In place of calculations or measurements, all entries below give a machine-learned model's estimate of what the named method would yield. Some random noise has been added.

Note on the W(110)/N-ended TaN(11-21) (ε-TaN structure) interface after the addition of N impurities at 5.7e14 cm⁻² (remark: this method has passed no lab check, and failed one on pairs that react): relaxed interfacial work of separation with surrogate r2SCAN+rVV10 is 2.9 J/m².
Property: relaxed work of separation (impurity left on the energetically preferred surface); system: the NiAl(110)/Si-ended FeSi-type CoSi(111) interface after the addition of O impurities at 1.3e15 cm⁻² (remark: this method has passed no lab check, and failed one on pairs that react); surrogate r2SCAN+rVV10 value: about 1.3 J/m2.
Result for the N_i defect trapped by a monovacancy with four Sn substituted in its first shell in Si (Fd-3m) (remark: all defects neutral), surrogate HSE06 level, binding energy of the added interstitial: 2.75 eV.
Applied to the dopant-decorated vacancy ZnV in silicon with one Cr atom in an interstitial position attached, surrogate HSE06 gives the interstitial detachment energy (cost of moving the added interstitial far from the cluster, all species neutral) as about 2.70 eV.
With the surrogate HSE06 functional, the binding energy for the 1NN complex of Ca occupying one Ge site with the Hf interstitial in SiGe, ordered as zinc blende (the real alloy is random) (remark: all defects neutral) works out to 2.7 eV.
We consider a pair of adjacent defects in germanium comprising a monovacancy and the Pd-on-Ge substitution, for which the surrogate HSE06 pair binding energy (energy of the isolated neutral defects minus that of the neutral pair) is about 1.52 eV.
Turning to the Ru_i defect as a nearest neighbour of substitutional Zr on the Hf site in HfO2 (Pca21), the surrogate HSE06 binding energy (drop in energy from two distant neutral defects to one neutral pair) amounts to about 0.96 eV.
According to surrogate HSE06, the attachment energy (one extra neutral interstitial joining a neutral cluster, positive if bound) for Si (Fd-3m) containing a single Ru interstitial attached to the GeV cluster equals about 4.3 eV.
Q: What is the surrogate r2SCAN+rVV10 relaxed film-substrate work of separation for Ag(111) on molybdenum disilicide-type WSi2(001) with 12.2 N atoms per square nanometre between them (remark: this method has passed no lab check, and failed one on pairs that react)? A: about 1.2 J/m2.
The entry for the Cu interstitial trapped by a vacancy decorated with two As on adjacent substitutional sites in silicon (remark: all defects neutral) records the surrogate HSE06 binding energy of the added interstitial as 3.7 eV.
The surrogate HSE06 value of the neutral-state binding energy for one P atom in place of a host Ge atom and substitutional Br on the Ge site in adjacent positions in the SiGe, ordered as zinc blende (the real alloy is random) lattice is 0.9 eV.
When Al(001) in contact with VN(001) (rock salt structure) across an interface containing 5.3 F atoms per square nanometre (remark: not checked against measurements) is treated with surrogate r2SCAN, the relaxed interfacial work of separation is 0.55 J/m2.
